Estimates for ideal, clean interfaces

cubic PbSe(111)/cubic InAs(111)A interface
functional: ML-r²SCAN+rVV10
ideal work of separation (W_sep): 0.68 J/m²